Estimates from a network trained on simulations (not calculations)

With ML-r²SCAN shifted to the HSE06 gap, we obtain for LaAs5 (lanthanum arsenide) (P21, No. 4) a double refraction at long wavelengths of 0.253. Calculations on TeH2I2 (C2/m) with ML-r²SCAN+U+rVV10 shifted to the HSE06 gap yield a double refraction at long wavelengths of 0.46. With ML-r²SCAN+rVV10 shifted to the HSE06 gap, we obtain for HfOF2 (Pnna, No. 52) a double refraction at long wavelengths of 0.073. Calculations on Cs3Li2Zn5S4O6 (P-1, No. 2) with ML-r²SCAN shifted to the HSE06 gap yield a double refraction at long wavelengths of 0.081. With ML-r²SCAN shifted to the HSE06 gap, we obtain for Lu2TeO6 (P1, No. 1) a double refraction at long wavelengths of 0.033. With ML-r²SCAN shifted to the HSE06 gap, we obtain for Ba3GdInO6 (R-3c) a double refraction at long wavelengths of 0.057. Calculations on InCoTeO6 (P312, No. 149) with ML-r²SCAN+U shifted to the HSE06 gap yield a double refraction at long wavelengths of 0.132. With ML-r²SCAN shifted to the HSE06 gap + spin-orbit coupling, we obtain for AgYMo2O8 (silver yttrium molybdenum oxide) (I-4m2, No. 119) a double refraction at long wavelengths of 0.135. With ML-r²SCAN shifted to the HSE06 gap, we obtain for TeO3 (P63cm, No. 185) a double refraction at long wavelengths of 0.029. Calculations on CaSeS2 (P1, No. 1) with ML-r²SCAN+rVV10 shifted to the HSE06 gap yield a double refraction at long wavelengths of 0.74. With ML-r²SCAN+rVV10 shifted to the HSE06 gap, we obtain for KReO2F4 (P-421m, No. 113) a double refraction at long wavelengths of 0.0217. Calculations on La3SnS6 (lanthanum tin sulfide) (Cm, No. 8) with ML-r²SCAN+rVV10 shifted to the HSE06 gap yield a double refraction at long wavelengths of 0.165. With ML-r²SCAN shifted to the HSE06 gap, we obtain for AlRhF6 (aluminum rhodium fluoride) (R-3, No. 148) a double refraction at long wavelengths of 0.0108. Calculations on Ti3O5(OH)2 (C2/m, No. 12) with ML-r²SCAN+rVV10 shifted to the HSE06 gap yield a double refraction at long wavelengths of 0.115. With ML-r²SCAN+rVV10 shifted to the HSE06 gap, we obtain for PHSF2 (P21/c) a double refraction at long wavelengths of 0.139. Calculations on Mg8Mn3O11 (magnesium manganese oxide) (R-3m, No. 166) with ML-r²SCAN+U shifted to the HSE06 gap yield a double refraction at long wavelengths of 0.0107. Calculations on Hf2MnFe3Se8 (hafnium manganese iron selenide) (P-3, No. 147) with ML-r²SCAN+rVV10 shifted to the HSE06 gap yield a double refraction at long wavelengths of 0.198. Calculations on Tl4Ge(P2S6)2 (C2/c) with ML-r²SCAN+rVV10 shifted to the HSE06 gap yield a double refraction at long wavelengths of 0.109. Calculations on Mg2Cd2Te3Se (Cm, No. 8) with ML-r²SCAN+rVV10 shifted to the HSE06 gap yield a double refraction at long wavelengths of 0.0144. With ML-r²SCAN shifted to the HSE06 gap + spin-orbit coupling, we obtain for Ca2Bi2S2Se3 (C2/m, No. 12) a double refraction at long wavelengths of 0.44. Calculations on UO2(GeO3) (P21/m, No. 11) with ML-r²SCAN+rVV10 shifted to the HSE06 gap yield a double refraction at long wavelengths of 0.093. With ML-r²SCAN+rVV10 shifted to the HSE06 gap, we obtain for Rb6Sn3B2Br6Cl18 (P1) a double refraction at long wavelengths of 0.0188. With ML-r²SCAN+rVV10 shifted to the HSE06 gap, we obtain for N10H8O2 (P-1, No. 2) a double refraction at long wavelengths of 0.39. Calculations on Al2O2IF (P4mm) with ML-r²SCAN shifted to the HSE06 gap + spin-orbit coupling yield a double refraction at long wavelengths of 0.126. Calculations on SbVO5 (C2/c, No. 15) with ML-r²SCAN shifted to the HSE06 gap yield a double refraction at long wavelengths of 0.093. Calculations on SrGdNaSe2S (Cmcm, No. 63) with ML-r²SCAN+rVV10 shifted to the HSE06 gap yield a double refraction at long wavelengths of 0.052. With ML-r²SCAN+rVV10 shifted to the HSE06 gap, we obtain for Sr2GeSe3 (Cmcm) a double refraction at long wavelengths of 0.41. With ML-r²SCAN+U shifted to the HSE06 gap, we obtain for SrCa7Cr4Sb4O24 (P-1, No. 2) a double refraction at long wavelengths of 0.0122. With ML-r²SCAN+U shifted to the HSE06 gap, we obtain for LiY3NiAgP3O13 (P3m1, No. 156) a double refraction at long wavelengths of 0.0164. With ML-r²SCAN+rVV10 shifted to the HSE06 gap, we obtain for Li2HgPbS2Cl2 (P21, No. 4) a double refraction at long wavelengths of 0.099. Calculations on Rb3Sc3PaS8 (R-3m) with ML-r²SCAN+rVV10 shifted to the HSE06 gap yield a double refraction at long wavelengths of 0.183. Calculations on Rb6Na6U3Zn4S24 (P-1) with ML-r²SCAN+rVV10 shifted to the HSE06 gap yield a double refraction at long wavelengths of 0.168.